ML-r2SCAN meta-GGA predicts that CaTa<sub>2</sub>Pd<sub>9</sub> intermetallic [Amm2] has a reflectivity (550 nm) of 56 %.

ML-r2SCAN meta-GGA gives PdV<sub>2</sub>Sc<sub>2</sub>Zr<sub>6</sub>Mg<sub>2</sub> [C2/c] an ε<sub>2</sub> at 1.25 eV excluding the intraband (Drude) term of 36.

ML-r2SCAN+rVV10 gives Nd3AgSiO7 [P63] a constant-volume specific heat (Cv, 298 K) of 0.34 J g⁻¹ K⁻¹.

ML-r2SCAN+rVV10 gives NiGe(001) on a CuNbO<sub>3</sub>(110) substrate a shortest nearest-neighbor distance across the interface of 1.9 angstrom.

ML-r2SCAN meta-GGA predicts that TiMn2Cr9Cu6Se24 [C2] has a phonon zero-point energy E<sub>ZP</sub> of 31 meV atom⁻¹.

ML-r2SCAN+rVV10 predicts that Na4CdP2 [Pmn21] has a magnetization M of 0.00 μB/atom.

ML-r2SCAN meta-GGA gives FeMoSb<sub>4</sub> (iron molybdenum antimonide) [Cm] an ε<sub>2</sub> at 1 eV excluding the intraband (Drude) term of 19.

ML-r2SCAN+rVV10 gives Li2H4TeO6 [C2/c] an estimated direct band gap with SOC of 4.0 eV.